Estimates for ideal, clean interfaces

Fm-3m Rh(100) on Fm-3m CaF2(111) by surrogate r²SCAN+rVV10 (remark: this method failed a lab check: work of separation) → work of separation 0.54 J/m²
cubic V₃Sb(111)/trigonal Ni₂In₃(0001) interface by surrogate r²SCAN+rVV10 → work of separation 2.79 J/m²
I4/mcm Mo5Si3(100) on P6/mmm NbAu2(10-11) by surrogate r²SCAN+rVV10 → work of separation 4.04 J/m²
cubic NdCd(110)/cubic LuIr₂(111) interface by surrogate r²SCAN+rVV10 → work of separation 3.33 J/m²
hexagonal MgB₂(101̄1)/tetragonal CuAu(001) interface by surrogate r²SCAN+rVV10 → work of separation 3.13 J/m²
tetragonal MoO₂(100)/cubic Ag₂O(100) interface by surrogate r²SCAN+rVV10 (remark: this method failed a lab check: work of separation) → work of separation 2.54 J/m²
tetragonal Hf₂Si(101)/tetragonal TiSb₂(101) interface by surrogate r²SCAN+rVV10 → work of separation 2.87 J/m²
Pnma Ni2Si(001) on P-6m2 ZrTe(10-11) by surrogate r²SCAN+rVV10 → work of separation 3.19 J/m²
orthorhombic Cs₂S₃(110)/orthorhombic Cu₃PSe₄(010) interface by surrogate r²SCAN+rVV10 → work of separation 0.35 J/m²
rhombohedral PdCoO₂(011̄2)/hexagonal Mo₂GaC(101̄2) interface by surrogate r²SCAN+rVV10 → work of separation 2.29 J/m²
monoclinic Sr₂B₂O₅(001)/orthorhombic YCrO₃(100) interface by surrogate r²SCAN+rVV10 → work of separation 1.49 J/m²
orthorhombic PdSe₂(001)/orthorhombic KNbO₃(010) interface by surrogate r²SCAN+rVV10 → work of separation 0.36 J/m²
monoclinic V₂Se₉(110)/triclinic Nb₂Se₉(010) interface by surrogate r²SCAN+rVV10 → work of separation 0.86 J/m²
tetragonal Ta₄N₅(100)/tetragonal TaAs(101) interface by surrogate r²SCAN+rVV10 → work of separation 2.4 J/m²
trigonal Sc₂C(0001)/orthorhombic InS(010) interface by surrogate r²SCAN+rVV10 (remark: this method failed a lab check: work of separation) → work of separation 3.3 J/m²
tetragonal CuMnAs(001)/TiSi₂(010) (Cmcm) interface by surrogate r²SCAN+rVV10 → work of separation 3.28 J/m²
Pm-3n W(110) on Pm-3m SrMg(110) by surrogate r²SCAN+rVV10 → work of separation 2.46 J/m²
cubic Na(100)/tetragonal V₅Si₃(100) interface by surrogate r²SCAN+rVV10 → work of separation 1.39 J/m²
rhombohedral Y₂C(0001)/tetragonal Ca₄P₂O(110) interface by surrogate r²SCAN+rVV10 (remark: this method failed a lab check: work of separation) → work of separation 0.64 J/m²
orthorhombic ZrGe₂(021)/cubic ZrW₂(110) interface by surrogate r²SCAN+rVV10 → work of separation 3.91 J/m²
cubic Fe₃O₄(111)/trigonal HfSe₂(0001) interface by surrogate r²SCAN+rVV10 (remark: this method failed a lab check: work of separation) → work of separation 0.66 J/m²
orthorhombic PtSi(101)/orthorhombic V₂C(010) interface by surrogate r²SCAN+rVV10 → work of separation 3.81 J/m²
monoclinic AlNbO₄(110)/cubic K₂S(110) interface by surrogate r²SCAN+rVV10 → work of separation 0.77 J/m²
tetragonal Nb₄O₅(100)/rhombohedral AlF₃(101̄4) interface by surrogate r²SCAN+rVV10 (remark: this method failed a lab check: work of separation) → work of separation 2.34 J/m²
F-43m ScPtSb(110) on I-42d AgInTe2(110) by surrogate r²SCAN+rVV10 → work of separation 1.46 J/m²
rhombohedral GaF₃(0001)/hexagonal WS₂(0001) interface by surrogate r²SCAN+rVV10 → work of separation 0.17 J/m²
P42/mnm MoO2(100) on P63/mmc BN(0001) by surrogate r²SCAN+rVV10 (remark: this method failed a lab check: work of separation) → work of separation 0.43 J/m²
Pm-3m ScRh3(110) on P42/mnm ZnF2(100) by surrogate r²SCAN+rVV10 (remark: this method failed a lab check: work of separation) → work of separation 1.73 J/m²
zircon-structured YVO₄(100)–Sr(001) interface by surrogate r²SCAN+rVV10 (remark: this method failed a lab check: a work of adhesion's change between two substrates) → work of separation 1.1 J/m²
cubic YbIn(110)/hexagonal Pt₂Si₃(0001) interface by surrogate r²SCAN+rVV10 → work of separation 2.66 J/m²
orthorhombic Ni₂Si(001)/tetragonal SnO₂(101) interface by surrogate r²SCAN+rVV10 (remark: this method failed a lab check: work of separation) → work of separation 2.44 J/m²
tetragonal TiAlN₂(110) [rock salt (100)]/cubic ZnGa₂O₄(100) interface by surrogate r²SCAN+rVV10 (remark: this method failed a lab check: work of separation) → work of separation 2.88 J/m²